Task: estimate the ML-r2SCAN+rVV10 result for amorphous Ga35Sn33Al17Zn15 oxide (remark: a learned potential made the glass).
Answer: Young's modulus 126 GPa

Q: What does ML-DFT (r2SCAN) give for Mn5Se6O16 (#147) (at 300 K)?
A: The phonon thermal conductivity of the isotopically pure crystal is 1.41 W/(m K).

Q: What does ML-DFT (r2SCAN) give for Y4RhGa3 (Pmm2)?
A: The free-carrier plasma frequency is 2.85 eV.

Q: What does ML-r2SCAN+rVV10 give for double-layer GdHI2 (remark: this method failed a lab check)?
A: The interfacial work of separation is 0.224 J/m².

Q: What does ML-DFT (r2SCAN) give for Si2BSb (#5)?
A: The estimated band gap E_g is 0.00 eV.

Task: estimate the ML-DFT (r2SCAN) result for Na4TlIn3O8 (#166).
Answer: ΔE_f -1.69 eV/atom

Q: What does ML-r2SCAN+rVV10 give for amorphous Hf37Al32Si31 oxide (remark: a learned potential made the glass)?
A: The mass per unit volume is 5.34 g/cm^3.

Q: What does ML-DFT (r2SCAN) give for MgClF5 (P-1)?
A: The conduction-band effective mass is 2.8 m₀.

Task: estimate the ML-hybrid DFT (HSE06) result for Mn2CoSnS4 (#31).
Answer: estimated band gap E_g 1.90 eV

Task: estimate the ML-DFT (r2SCAN) result for a CoRh/amorphous SiO2 gate stack (remark: a learned potential made the glass; this method failed a lab check).
Answer: effective workfunction Φ_eff 4.57 eV

Q: What does ML-r2SCAN+rVV10 with HSE06 band edges give for the tetragonal MoSi2(110)/cubic KH(100) interface (remark: this method failed a lab check)?
A: The n-type barrier height is 1.38 eV.

Q: What does ML-r2SCAN and HSE06 give for SrCr2Se4 (Pmmn)?
A: The clamped-ion dielectric permittivity ε(∞) is 7.49.